Estimates for ideal, clean interfaces

Crystal  Functional  W_sep [J/m2]
NbIr(100) [P4/mmm] with a Ti2InN(0001) [P63/mmc] overlayer  ML-estimated r2SCAN+rVV10  5.5